These calculated values have been blurred a little, so none is exact.

For Sn vacancy in rutile SnO2 (P42/mnm) (remark: v_Sn(-4) may not be converged; v_Sn can rearrange into a lower defect), the approximate hybrid DFT (HSE06) transition level above valence band (-3/-4) is 2.4 eV.
Approximate DFT (r2SCAN) | a Si-for-Sb substitution next to a missing Ga atom in gallium antimonide (GaSb) (remark: Si_Sb–v_Ga can rearrange into a lower defect) | transition level above valence band (-2/-3) | about -0.05 eV
Note on a Be-for-Ga substitution next to a Ca-for-Ga substitution in β-gallium(III) oxide (C2/m): transition level above valence band (-1/-2) with approximate DFT (r2SCAN) is 0.89 eV.
Q: What is the approximate PBE0 transition level above valence band (+3/+1) for a C-for-N substitution next to a Zr-for-Al substitution in aluminum nitride (AlN)? A: 0.2 eV.
The predicted transition level above valence band (0/-1) for an Al-for-Si substitution in zircon (ZrSiO4), using approximate hybrid DFT (HSE06), is 0.76 eV.
In approximate hybrid DFT (HSE06), the transition level above valence band (+3/+2) associated with an O-for-C substitution next to a P-for-Si substitution in 3C-silicon carbide is about -0.04 eV.
For the transition level above valence band (+4/+2) of a N-for-O substitution next to a missing O atom in IGZO (InGaZnO4) (P2/m, ordered alloy) (remark: the host may rearrange around N_O–v_O(+4); N_O–v_O(+4) may not be converged), approximate DFT (r2SCAN) yields -0.07 eV.
The approximate DFT (r2SCAN) data give the transition level above valence band (0/-1) for B on Si's site next to Be on Si's site in 4H-SiC (P63mc) as 0.09 eV.
